Q: What does ML-r2SCAN+rVV10 give for P6/mmm NbAu2(11-20) on P63/mmc Ti2AlC(0001) (remark: this method failed a lab check)?
A: The ideal work of separation is 4.8 J m-2.

Task: estimate the ML-r2SCAN+rVV10 result for non-crystalline AlTiSiOx (Al:Ti:Si = 54:29:17) (remark: a learned potential made the glass).
Answer: elastic modulus 125 GPa

Task: estimate the ML-r2SCAN with HSE06 band edges result for the oxygen vacancy in La14O16(CrO4)5 in C2, #5 (remark: further charges may be stable).
Answer: (+/0) level relative to the valence band maximum 2.8 eV

Task: estimate the ML-r2SCAN with HSE06 band edges result for In on Sn's site in Zn2SnO4 in I4/mmm (in the growth that favours it most) (remark: further charges may be stable).
Answer: formation energy ΔE_f with the Fermi level at the center of the bandgap 1.1 eV

Q: What does ML-DFT-r2SCAN give for HfNiB in Pnma, #62?
A: The plasma frequency is 3.6 eV.

Task: estimate the ML-DFT-r2SCAN result for the Na3POSe3 (310) surface in Cmc2_1, #36 (from the bulk band edges).
Answer: VBM depth below vacuum 5.3 eV

Q: What does ML-r2SCAN+rVV10 give for TlWOF6 in Cm, #8?
A: The predicted E_gap is 2.4 eV.

Q: What does ML-DFT-r2SCAN give for the Ti5InSb2 (112) surface in I4/mcm, #140?
A: The specific surface energy is 1.5 J m-2.